Estimated by a model fitted to DFT

When As on the O site next to Ge replacing an In atom in bixbyite In2O3 is calculated with estimated HSE06, the energy lowering upon pairing, As_O(+1) + Ge_In(+1) → As_O–Ge_In(+2) is 0.63 eV.

We ran ML-estimated HSE06 on Mn atom at an interstitial site, q = +2 in HfSiO4 in I41/amd (zircon-type) and found that its rate-limiting migration barrier is 0.44 eV.

When substitutional F on the O site as a nearest neighbour of interstitial O in corundum (Al2O3) is calculated with ML-HSE06 (remark: shallow levels aren't counted), the E(+2/+1) − E_VBM is 0.74 eV.

We ran surrogate HSE06 on a complex of gallium in place of one antimony atom and lutetium at a gallium site in zinc-blende GaSb in F-43m and found that its E_B (neutral) is 0.39 eV.

We ran ML-predicted HSE06 on Au in place of one Ge atom paired with Te replacing a Ge atom in germanium and found that its binding energy of the complex formed via Au_Ge(-1) + Te_Ge(+2) → Au_Ge–Te_Ge(+1) is 1.12 eV.

When the Pd interstitial [+2] in orthorhombic YF3 is calculated with ML-estimated HSE06, the migration barrier is 1.84 eV.

We ran ML-HSE06 on Ti substituting for Zn immediately neighbouring a single K atom replacing Zn in zinc-blende ZnTe and found that its neutral complex dissociation energy is 1.25 eV.

We ran ML-predicted HSE06 on the Mn_Al substitutional defect as a nearest neighbour of one Si atom in place of a host Al atom in wurtzite AlN (remark: shallow levels aren't counted) and found that its +1/0 thermodynamic level below the CBM is 3.84 eV.

When a nearest-neighbor pair of a Nb atom occupying a B site and Mo replacing a B atom in cubic BN is calculated with ML-HSE06 (remark: shallow levels aren't counted), the transition level above valence band (+3/+2) is 1.71 eV.

We ran ML-estimated HSE06 on C on O's site next to interstitial Be in β-Ga2O3 and found that its pair binding energy at total charge +6 is -2.06 eV.

We ran estimated r2SCAN on Cr interstitial in the +1 charge state in bulk 2H-WSe2 and found that its migration enthalpy is 0.94 eV.

We ran ML-predicted HSE06 on Ti substituting for Si as a nearest neighbour of interstitial N in diamond cubic Si in Fd-3m (remark: shallow levels aren't counted) and found that its E(0/-1) − E_VBM is 0.81 eV.

We ran estimated r2SCAN on interstitial Pt atoms [+4] in Sc2O3 in Ia-3 (bixbyite) and found that its kinetic barrier to long-range diffusion is 2.24 eV.

We ran ML-HSE06 on the S_C-Fe_i complex in diamond and found that its binding energy (positive if they attract) (between neutral defects) is 2.54 eV.

We ran ML-HSE06 on Mo on Zr's site next to Sc on Zr's site in monoclinic ZrO2 in P21/c (remark: shallow levels aren't counted) and found that its +2/+1 charge-state transition energy above the VBM is 0.24 eV.

When one Ag atom in place of a host Si atom adjacent to N at a site normally held by C in 3C-SiC is calculated with surrogate HSE06 (remark: shallow levels aren't counted), the ε(+1/0) − E_V is 0.22 eV.

We ran estimated HSE06 on C on O's site next to Nb on La's site in rhombohedral LaAlO3 in R-3c and found that its stabilization energy of the pair in C_O(-2) + Nb_La(+1) → C_O–Nb_La(-1) is 1.41 eV.

When a nearest-neighbor pair of tin replacing a silicon atom and cadmium in place of one silicon atom in β-Si3N4 is calculated with surrogate HSE06 (remark: shallow levels aren't counted), the transition level for -2/-4 relative to the VBM is 4.97 eV.

We ran estimated HSE06 on the B_In-Cl_i complex in zinc-blende InP and found that its defect-pair binding energy for B_In(0) + Cl_i(0) → B_In–Cl_i(0) is 0.55 eV.

When interstitial N adjacent to Ca at a site normally held by Hf in monoclinic HfO2 in P21/c is calculated with surrogate HSE06 (remark: shallow levels aren't counted), the transition level above valence band (+1/0) is 1.61 eV.

When substitutional P on the Ru sublattice diffusing with a Ru vacancy in hcp Ru is calculated with estimated r2SCAN, the hopping barrier for long-range diffusion is 1.76 eV.

When Au on the Rh site paired with a Rh vacancy in Rh (fcc) is calculated with surrogate r2SCAN, the rate-limiting migration barrier is 1.79 eV.

When substitutional Ge on the Zn sublattice diffusing with a Zn vacancy, q = -2 in ZnSe in F-43m (zinc-blende) is calculated with ML-predicted r2SCAN, the long-range migration barrier is 1.6 eV.

We ran ML-HSE06 on a complex of cadmium on the zirconium site and an Y_Hf substitution in Hf0.5Zr0.5O2 in hafnia's polar orthorhombic form, with Hf and Zr in alternate (001) planes and found that its binding energy in the neutral charge state is 0.68 eV.

When the In_Sn-Si_Sn pair in rutile SnO2 in P42/mnm is calculated with ML-estimated HSE06, the pair binding energy at total charge -1 is 0.2 eV.

When the first-neighbour pair formed by Ti substituting for Zn and the S_Zn substitutional defect in zinc-blende ZnS is calculated with surrogate HSE06, the binding energy (positive if they attract) (S_Zn(0) + Ti_Zn(+1) → S_Zn–Ti_Zn(+1)) is 0.56 eV.

We ran ML-estimated HSE06 on a complex of Na at a Ga site and a H_i interstitial in zinc-blende GaP and found that its binding energy (positive if they attract) (Fermi level at mid-gap) is 1.63 eV.

We ran surrogate HSE06 on the In-on-Ga substitution in the first coordination shell of Cu substituting for Ga in wurtzite GaN and found that its binding energy in the neutral charge state is 0.04 eV.

We ran ML-predicted HSE06 on a complex of a B atom occupying a Ge site and an extra, interstitial C atom in zinc-blende SiGe in F-43m (an ordered alloy) and found that its binding energy evaluated at the conduction band's bottom is 0.57 eV.

We ran surrogate r2SCAN on Cr on interstitial sites carrying total charge +3 in SiO2 in P3221 (α-quartz) and found that its migration barrier is 0.53 eV.

We ran estimated HSE06 on the nearest-neighbour configuration of Re occupying one La site and an empty La lattice site in hexagonal La2O3 in P-3m1 and found that its binding energy for Re_La(+1) + v_La(-3) → Re_La–v_La(-2) is 0.69 eV.

We ran ML-estimated HSE06 on F replacing an As atom next to substitutional Sc on the Al sublattice in zinc-blende AlAs in F-43m and found that its binding energy (attraction positive) for F_As(0) + Sc_Al(0) → F_As–Sc_Al(0) is 0.92 eV.